# Learned estimates of DFT results for real and hypothetical materials (not calculations)

| compound | symmetry | functional | remark | result |
|---|---|---|---|---|
| a-B0.63Ta0.25Ti0.12O1.81 | - | ML-r2SCAN with HSE06's shift | a learned potential made the glass; this method failed a lab check | estimated Tauc gap 4.69 eV |
| Y7SnSb2As | R-3m | ML-r2SCAN+rVV10 | - | estimated band gap 0.00 eV |
| crystalline Ag3Re/a-HfO2 stack | - | ML-r²SCAN | a learned potential made the glass; this method failed a lab check | effective work function 4.22 eV |
| NiSn(BO3)2 | P2/c | ML-r2SCAN+U | - | bulk modulus 180 GPa |
| SrSnO3/LaYO3, coherently strained to (001)-oriented PrScO3 | - | an ML model of a dielectric-dependent hybrid + SOC | this method failed a lab check | hole barrier from the first layer into the second -0.70 eV |
| a-Si0.63Li0.21Al0.16O1.605 | - | ML-r2SCAN+rVV10 | a learned potential made the glass | formation energy -2.94 eV/atom |
| Rb2NaCa3P3Se12 | C2/m | ML-HSE06 | - | estimated band gap 2.36 eV |
| Cu4Zn3Ga | I4/mmm | ML-r²SCAN | - | plasma frequency 8.83 eV |
| In2MnGaF8 | P-1 | ML-r2SCAN+U+rVV10 | without LO-TO splitting | highest zone-center phonon frequency 536 cm-1 |
| Ac3Ce3V2Co6Ru2N6 | Pmm2 | ML-r²SCAN | - | mean linear thermal expansion at 300 K 8.3 ppm/K |
| a-Ti0.7Ta0.3O2.15 | - | ML-r2SCAN with HSE06's shift | a learned potential made the glass; this method failed a lab check | estimated Tauc gap 4.13 eV |
| Ti3S4F | P-3c1 | ML-r²SCAN | without LO-TO splitting | highest zone-center phonon frequency 419 cm-1 |